To the reader: each result here is what a machine-learned model estimates the named functional would give, not a calculation or measurement. Some random noise has been added.

For the segregation energy (dopant energy at the best interface site minus that inside the semiconductor) for the C_Ge substitutional defect at the junction of NbSi2 and Ge(110) (remark: an idealized interface), the ML-estimated r2SCAN value is -1.0 eV.
According to ML-estimated r2SCAN, the segregation energy (final minus initial energy as the dopant leaves the semiconductor interior for the best interface site) for the ScGe/Si(001) heterointerface hosting interstitial Sc (remark: an idealized interface) equals -1.5 eV.
For reference, the ML-estimated HSE06 pair binding energy for substitutional Au on the Ge site as a nearest neighbour of Sc at an interstitial site in GeO2 (P42/mnm) (remark: all defects neutral) is 3.57 eV.
Turning to a dopant-vacancy complex of composition Ge4V in silicon after capturing a single H interstitial, the ML-estimated HSE06 incremental binding energy (separate cluster and interstitial minus the combined complex, all neutral) amounts to about 2.3 eV.
The short answer is that the ML-estimated r2SCAN+rVV10 relaxed work of adhesion for Ga2O3(100) (β-gallia structure) covered first with N at 2.33 monolayer coverage and then with Bi(0001) (remark: this method failed a lab check: a work of adhesion's change between two substrates) is 0.3 J/m2.
Evaluating the relaxed separation energy per unit area for Al(111) on Zr-ended ZrB2(0001) (aluminium diboride structure) with an amount of Mg equivalent to 0.44 ML trapped beneath the film (remark: not checked against measurements) with ML-estimated r2SCAN gives 2.3 J/m².
For Cl substituting for O and substitutional Cr on the Ti site in adjacent positions in the anatase TiO2 lattice, we find the ML-estimated HSE06 binding energy (neutral pair relative to its separate neutral parts, positive if bound) to be about 3.1 eV.
Entry for MoB(112) (α-MoB structure) covered first with 5.2 atoms/nm² of B and then with TiN(001) (remark: not checked against measurements): ML-estimated r2SCAN relaxed film-substrate work of separation = 1.8 J/m².
For the segregation energy (final minus initial energy as the dopant leaves the semiconductor interior for the best interface site) for the Ag_i defect located at the Si(110)/Hf5Ge3 (Mn5Si3 type) boundary (remark: an idealized interface), the ML-estimated r2SCAN value is about -2.74 eV.
In this work, the work of separation after relaxation for the Pb(001)/ζ-Fe2N-type Mo2C(101) interface with 1.3e15 atoms/cm² of C (remark: this method has passed no lab check, and failed one on pairs that react) at the ML-estimated r2SCAN+rVV10 level is 0.07 J/m².
The ML-estimated r2SCAN value of the solute segregation energy (energy with the dopant at its preferred interface site less that with it in the semiconductor) for one In atom in place of a host Si atom at the buried interface of LaGe-covered SiGe(110) (remark: an idealized interface) is -1.32 eV.
With exchange and correlation described by ML-estimated HSE06, the neutral-pair binding energy (positive when the pair is more stable than its separate neutral parts) for the nearest-neighbour configuration of one Pd atom in an interstitial position and an empty F lattice site in fluorite CaF2 is 2.6 eV.
We consider an interstitial Cl atom at an interface site in the Ta2B (relaxed from COD 1511330)/Si(111) stack (remark: an idealized interface), for which the ML-estimated r2SCAN energy of segregation (dopant at the optimal interface site minus dopant in the semiconductor) is about -3.1 eV.
According to ML-estimated r2SCAN+rVV10, the relaxed film-substrate work of separation for Cu(111)/TaSi2(0001) (C40 structure) with 2.5e14 atoms/cm² of O between film and substrate (remark: this method has passed no lab check, and failed one on pairs that react) equals about 2.6 J/m².
With the ML-estimated r2SCAN functional, the segregation energy (dopant energy at the best interface site minus that inside the semiconductor) for a single As atom replacing Ge at the boundary between Ge(110) and a film of FeGe (FeSi type) (remark: an idealized interface) works out to -1.21 eV.
